These calculated values have been blurred a little, so none is exact.

The double donor level (+/2+) above Ev obtained with approximate HSE06 for Ge on Al's site next to Zn on Al's site in alpha-Al2O3 (R-3c) is 0.2 eV.
If approximate r²SCAN (VASP, relaxed) is used for substitutional C on Si site 3 (5 Ti and 2 Si neighbors) in the film of the amorphous Ti0.50Si0.50/Si contact (sample 3), the resulting n-SBH change is 0.11 eV.
Within the approximate PBE0 approximation, the transition level (+/3+) above Ev for a vacant oxygen site adjacent to aluminum incorporated on the zinc sublattice (VO–AlZn) in zincite (ZnO) takes the value 1.80 eV.
Density functional theory with approximate HSE06 puts the partitioning energy (bulk In0.25Ga0.75As minus bulk GaAs) for S replacing As at the interface between In0.25Ga0.75As and the GaAs(001) substrate (impurity sheet density 1.56×10¹⁴ cm⁻²) at about -0.20 eV.
Property: association energy (positive if bound) for neutral pair from neutral constituents; system: interstitial H next to interstitial H in rutile SnO2 (P42/mnm); approximate HSE06 value: about -0.7 eV.
The approximate PBE0 result for the association energy (positive if bound) for C_O^{4+} + Ti_Al^{+} ⇌ (C_O-Ti_Al)^{5+} of titanium incorporated on the aluminum sublattice adjacent to carbon incorporated on the oxygen sublattice (TiAl–CO) in α-Al2O3 (remark: C_O–Ti_Al(+5) may not be converged; C_O(+4) may not be converged) is about -1.4 eV.
As for carbon substituted for arsenic or phosphorus at the interface between In0.5Ga0.5P and the GaAs(001) substrate (impurity sheet density 1.56×10¹⁴ cm⁻²), the interfacial segregation energy relative to bulk In0.5Ga0.5P with approximate r2SCAN comes out at about -0.1 eV.
With exchange and correlation described by approximate PBE0, the transition level (0/3+) above Ev for tantalum incorporated on the hafnium sublattice adjacent to nitrogen incorporated on the oxygen sublattice (TaHf–NO) in monoclinic HfO2 (P21/c) is 1.6 eV.
Going by approximate HSE06, the partitioning energy (bulk Ge minus bulk Si) for Mg in place of Ge or Si at the interface of Ge on Si(110) (1.59×10¹⁴ per cm²) should be about -1.1 eV.
